ML-r2SCAN predicts that C24H22Na2O12P4 (P-1) has a binding energy of the electron polaron of 197 meV.
ML-r2SCAN gives HfV4N2O17 (P21) a binding energy of the electron polaron of 330 meV.
ML-r²SCAN+U gives Mg2W3O8 (magnesium tungsten oxide) (P63mc) a binding energy of the electron polaron of 202 meV.
ML-r2SCAN gives La3Ga5O12 (lanthanum gallium oxide) (Ia-3d) a binding energy of the electron polaron of 110 meV.
ML-r²SCAN+rVV10 and r²SCAN gives YBiO2Br2 (P4mm) a binding energy of the electron polaron of 67 meV.
ML-r2SCAN gives MgSc3BiB6PbO18 (P63/mmc) a binding energy of the electron polaron of 221 meV.
ML-r²SCAN+rVV10 and r²SCAN gives SnP2S6 (Cmcm) a binding energy of the electron polaron of 27 meV.
ML-r2SCAN gives Ag2ZnF4 (silver zinc fluoride) (R-3) a binding energy of the electron polaron of 118 meV.
ML-r2SCAN gives Na9Sr2Li7Zr6Si2Se26 (C2/m) a binding energy of the electron polaron of 73 meV.
ML-r2SCAN gives AgYO2 (silver yttrium oxide) (P63/mmc) a binding energy of the electron polaron of 88 meV.
ML-r2SCAN gives LaSr2NbN4 (lanthanum strontium niobium nitride) (P3m1) a binding energy of the electron polaron of 91 meV.
ML-r2SCAN predicts that BaGeF6 (P-421m) has a binding energy of the electron polaron of 199 meV.
ML-r2SCAN predicts that TiP2Se6 (Fdd2) has a binding energy of the electron polaron of 62 meV.
ML-r2SCAN predicts that Li4OI2 (I4/mmm) has a binding energy of the electron polaron of 96 meV.
ML-r2SCAN predicts that CaNaScF6 (calcium sodium scandium fluoride) (P42nm) has a binding energy of the electron polaron of 430 meV.
ML-r2SCAN predicts that Zr2N2O (Cmmm) has a binding energy of the electron polaron of 87 meV.